Estimated by a model fitted to DFT

Imm2 Cu2SnTe3(101) on R-3m Y2C(0001); surrogate r2SCAN+rVV10; ideal work of separation (W<sub>sep</sub>) 2.17 J m⁻²
cubic PtP<sub>2</sub>(110) on pyrite-type PtAs<sub>2</sub>(110); surrogate r2SCAN+rVV10; ideal work of separation (W<sub>sep</sub>) 3.83 J m⁻²
hexagonal MoP(10-10) on rhombohedral RbNdSe<sub>2</sub>(0001); surrogate r2SCAN+rVV10 (remark: this method failed a lab check: work of separation); ideal work of separation (W<sub>sep</sub>) 0.45 J m⁻²
Im-3m Cs(110) on Pnma SrRuO3(100); surrogate r2SCAN+rVV10; ideal work of separation (W<sub>sep</sub>) 1.2 J m⁻²
α-Co<sub>2</sub>Si(100) on β-CdUO<sub>4</sub>(010); surrogate r2SCAN+rVV10 (remark: this method failed a lab check: work of separation); ideal work of separation (W<sub>sep</sub>) 2.27 J m⁻²
P6/mmm TaB2(0001) on C2/m TaSb2(10-1); surrogate r2SCAN+rVV10; ideal work of separation (W<sub>sep</sub>) 2.7 J m⁻²
Mn5Si3-type Ti<sub>5</sub>Si<sub>3</sub>(0001) on trigonal Ni<sub>2</sub>In<sub>3</sub>(01-11); surrogate r2SCAN+rVV10; ideal work of separation (W<sub>sep</sub>) 2.85 J m⁻²
P63/mmc Re(0001) on P42/mnm IrO2(110); surrogate r2SCAN+rVV10; ideal work of separation (W<sub>sep</sub>) 3.26 J m⁻²
cubic InSb(100) on orthorhombic Ca<sub>3</sub>SiO(100); surrogate r2SCAN+rVV10; ideal work of separation (W<sub>sep</sub>) 1.25 J m⁻²
cubic AlP(110) on tetragonal PbF<sub>4</sub>(001); surrogate r2SCAN+rVV10; ideal work of separation (W<sub>sep</sub>) 2.77 J m⁻²
cubic TiC(100) on CsCl-type HoRh(111); surrogate r2SCAN+rVV10; ideal work of separation (W<sub>sep</sub>) 2.69 J m⁻²
rhombohedral LiRhO<sub>2</sub>(0001) on tetragonal RbAgO(110); surrogate r2SCAN+rVV10; ideal work of separation (W<sub>sep</sub>) 1.09 J m⁻²
Fd-3m ZnAl2O4(111) on Pmc21 ScAlN2(100) [wurtzite (11-20)]; surrogate r2SCAN+rVV10; ideal work of separation (W<sub>sep</sub>) 3.15 J m⁻²
L12 ScRh<sub>3</sub>(100) on tetragonal Cu<sub>2</sub>HgGeS<sub>4</sub>(001); surrogate r2SCAN+rVV10 (remark: this method failed a lab check: work of separation); ideal work of separation (W<sub>sep</sub>) 2.73 J m⁻²
Ba(110) bonded to CrB-type VB(111); surrogate r2SCAN+rVV10 (remark: this method has passed no lab check, and failed one on pairs that react); separation work 2.07 J m⁻²
V(110) bonded to rock salt-type TiC(110); surrogate r2SCAN+rVV10 (remark: this method has passed no lab check, and failed one on pairs that react); separation work 5.69 J m⁻²
tetragonal Ti<sub>5</sub>Si<sub>4</sub>(100) on orthorhombic InS(010); surrogate r2SCAN+rVV10 (remark: this method failed a lab check: work of separation); ideal work of separation (W<sub>sep</sub>) 2.54 J m⁻²
hexagonal Zr<sub>5</sub>Al<sub>3</sub>C(0001) on γ-Ni(111); surrogate r2SCAN+rVV10; ideal work of separation (W<sub>sep</sub>) 4.03 J m⁻²
Ni(001) on YAlO3(100) (orthorhombic perovskite structure); surrogate r2SCAN+rVV10 (remark: this method failed a lab check: a work of adhesion's change between two substrates); separation work 1.81 J m⁻²
cubic LaNi<sub>2</sub>(100) on cubic Rb<sub>2</sub>TeCl<sub>6</sub>(100); surrogate r2SCAN+rVV10 (remark: this method failed a lab check: work of separation); ideal work of separation (W<sub>sep</sub>) 2.55 J m⁻²
L12 TmIn<sub>3</sub>(110) on cubic MgAu(110); surrogate r2SCAN+rVV10; ideal work of separation (W<sub>sep</sub>) 1.78 J m⁻²
Cmcm NbB(010) on P2/c InTaO4(110); surrogate r2SCAN+rVV10 (remark: this method failed a lab check: work of separation); ideal work of separation (W<sub>sep</sub>) 2.71 J m⁻²
tetragonal Ta<sub>5</sub>Si<sub>3</sub>(101) on tetragonal Nb<sub>5</sub>Si<sub>3</sub>(110); surrogate r2SCAN+rVV10; ideal work of separation (W<sub>sep</sub>) 4.42 J m⁻²
t-HfO<sub>2</sub>(100) on rhombohedral Ge<sub>4</sub>As<sub>2</sub>Te<sub>7</sub>(0001); surrogate r2SCAN+rVV10; ideal work of separation (W<sub>sep</sub>) 0.54 J m⁻²
Pm-3m FeRh(100) on Fm-3m ZrB12(110); surrogate r2SCAN+rVV10; ideal work of separation (W<sub>sep</sub>) 5.02 J m⁻²
cubic Cs<sub>2</sub>TeCl<sub>6</sub>(111) on cubic CdF<sub>2</sub>(111); surrogate r2SCAN+rVV10; ideal work of separation (W<sub>sep</sub>) 0.34 J m⁻²
C2/m NbAs2(001) on Pmmn TaNi3(010); surrogate r2SCAN+rVV10; ideal work of separation (W<sub>sep</sub>) 4.22 J m⁻²
orthorhombic Fe<sub>3</sub>Al<sub>2</sub>Si<sub>4</sub>(021) on tetragonal MgF<sub>2</sub>(101); surrogate r2SCAN+rVV10 (remark: this method failed a lab check: work of separation); ideal work of separation (W<sub>sep</sub>) 0.63 J m⁻²
Cmcm SrSn(010) on P63/mmc AgCoO2(0001); surrogate r2SCAN+rVV10 (remark: this method failed a lab check: work of separation); ideal work of separation (W<sub>sep</sub>) 1.98 J m⁻²
P63/mmc NiAs(10-10) on I4/mcm Nb5Si3(110); surrogate r2SCAN+rVV10; ideal work of separation (W<sub>sep</sub>) 3.16 J m⁻²
tetragonal AlInAs<sub>2</sub>(112) [zincblende (110)] on cubic BaSnO<sub>3</sub>(110); surrogate r2SCAN+rVV10; ideal work of separation (W<sub>sep</sub>) 1.63 J m⁻²
P21 HfZrO4(001) [ferroelectric hafnia (100)] on Pnma NdBO3(101); surrogate r2SCAN+rVV10; ideal work of separation (W<sub>sep</sub>) 1.65 J m⁻²